{"compound": "melt-quenched amorphous 26.9Al2O3–50.7SiO2–22.4Y2O3 (mol%)", "method": "ML-r2SCAN meta-GGA", "remark": "a learned potential made the glass", "formation energy [eV/atom]": -3.27}
{"compound": "amorphous Ge61Mg39 oxide", "method": "ML-r2SCAN meta-GGA", "remark": "a learned potential made the glass", "formation energy [eV/atom]": -2.38}
{"compound": "amorphous Ga29Sb23Si7Se41", "method": "ML-r2SCAN+D3", "remark": "a learned potential made the glass", "formation energy [eV/atom]": -0.33}
{"compound": "melt-quenched amorphous Ge22Si3As65Se10", "method": "ML-r2SCAN+D3", "remark": "a learned potential made the glass", "formation energy [eV/atom]": 0.00}
{"compound": "melt-quenched amorphous 30.7Ta2O5–57.1SiO2–12.1La2O3 (mol%)", "method": "ML-r2SCAN meta-GGA", "remark": "a learned potential made the glass", "formation energy [eV/atom]": -3.08}
{"compound": "amorphous Si68Y32 oxynitride with 21% N", "method": "ML-r2SCAN meta-GGA", "remark": "a learned potential made the glass", "formation energy [eV/atom]": -2.76}
{"compound": "melt-quenched amorphous Sb13Te11Se76", "method": "ML-r2SCAN+D3", "remark": "a learned potential made the glass", "formation energy [eV/atom]": 0.02}
{"compound": "amorphous Si64Ti36 oxide", "method": "ML-r2SCAN meta-GGA", "remark": "a learned potential made the glass", "formation energy [eV/atom]": -2.94}
{"compound": "melt-quenched amorphous Si18Te82", "method": "ML-r2SCAN+D3", "remark": "a learned potential made the glass", "formation energy [eV/atom]": 0.07}
{"compound": "amorphous Al50La31Ge19 oxide", "method": "ML-r2SCAN meta-GGA", "remark": "a learned potential made the glass", "formation energy [eV/atom]": -3.13}
{"compound": "melt-quenched amorphous 58.7Sc2O3–41.3TiO2 (mol%)", "method": "ML-r2SCAN meta-GGA", "remark": "a learned potential made the glass", "formation energy [eV/atom]": -3.28}
{"compound": "melt-quenched amorphous As50Sb10Se28S12", "method": "ML-r2SCAN+D3", "remark": "a learned potential made the glass", "formation energy [eV/atom]": 0.00}
{"compound": "melt-quenched amorphous Se29Ga13Si9Te49", "method": "ML-r2SCAN+D3", "remark": "a learned potential made the glass", "formation energy [eV/atom]": -0.16}
{"compound": "melt-quenched amorphous 71TeO2–29Ta2O5 (mol%)", "method": "ML-r2SCAN meta-GGA", "remark": "a learned potential made the glass", "formation energy [eV/atom]": -2.09}
{"compound": "melt-quenched amorphous Ge26Se60S14", "method": "ML-r2SCAN+D3", "remark": "a learned potential made the glass", "formation energy [eV/atom]": -0.15}
{"compound": "melt-quenched amorphous As29S18Ga9Te37Se7", "method": "ML-r2SCAN+D3", "remark": "a learned potential made the glass", "formation energy [eV/atom]": -0.08}
{"compound": "melt-quenched amorphous 55.1MgO–26.8Sc2O3–18.1Al2O3 (mol%)", "method": "ML-r2SCAN meta-GGA", "remark": "a learned potential made the glass", "formation energy [eV/atom]": -3.20}
{"compound": "melt-quenched amorphous 70.5SiO2–14.7MgO–5.3Sc2O3–9.5TiO2 (mol%)", "method": "ML-r2SCAN meta-GGA", "remark": "a learned potential made the glass", "formation energy [eV/atom]": -3.00}
{"compound": "melt-quenched amorphous Y0.4Ga0.35La0.19Ti0.06O1.113N0.278", "method": "ML-r2SCAN meta-GGA", "remark": "a learned potential made the glass", "formation energy [eV/atom]": -2.72}
{"compound": "melt-quenched amorphous Si31Te69", "method": "ML-r2SCAN+D3", "remark": "a learned potential made the glass", "formation energy [eV/atom]": 0.02}
{"compound": "melt-quenched amorphous Si0.53Y0.47O1.219N0.364", "method": "ML-r2SCAN meta-GGA", "remark": "a learned potential made the glass", "formation energy [eV/atom]": -2.89}
{"compound": "melt-quenched amorphous Sb31Se69", "method": "ML-r2SCAN+D3", "remark": "a learned potential made the glass", "formation energy [eV/atom]": -0.10}
{"compound": "amorphous Sb16Si20Te60Se4", "method": "ML-r2SCAN+D3", "remark": "a learned potential made the glass", "formation energy [eV/atom]": -0.01}
{"compound": "melt-quenched amorphous 68.4SiO2–27Al2O3–4.6Ta2O5 (mol%)", "method": "ML-r2SCAN meta-GGA", "remark": "a learned potential made the glass", "formation energy [eV/atom]": -2.98}
{"compound": "melt-quenched amorphous As61Ge10Se29", "method": "ML-r2SCAN+D3", "remark": "a learned potential made the glass", "formation energy [eV/atom]": 0.03}
{"compound": "melt-quenched amorphous Ga32As41Te27", "method": "ML-r2SCAN+D3", "remark": "a learned potential made the glass", "formation energy [eV/atom]": -0.20}
{"compound": "melt-quenched amorphous Si0.44Ta0.41Mg0.15O1.182N0.582", "method": "ML-r2SCAN meta-GGA", "remark": "a learned potential made the glass", "formation energy [eV/atom]": -2.23}
{"compound": "melt-quenched amorphous 47.1GeO2–37.9SrO–14.9Al2O3 (mol%)", "method": "ML-r2SCAN meta-GGA", "remark": "a learned potential made the glass", "formation energy [eV/atom]": -2.75}
{"compound": "melt-quenched amorphous Si0.95La0.05O1.225N0.5", "method": "ML-r2SCAN meta-GGA", "remark": "a learned potential made the glass", "formation energy [eV/atom]": -2.32}
{"compound": "melt-quenched amorphous 41.8La2O3–58.2SiO2 (mol%)", "method": "ML-r2SCAN meta-GGA", "remark": "a learned potential made the glass", "formation energy [eV/atom]": -3.44}
{"compound": "amorphous Ge21Si11S68", "method": "ML-r2SCAN+D3", "remark": "a learned potential made the glass", "formation energy [eV/atom]": -0.38}
{"compound": "a-Sb17Au83", "method": "ML-r2SCAN+D3", "remark": "a learned potential made the glass", "formation energy [eV/atom]": -0.94}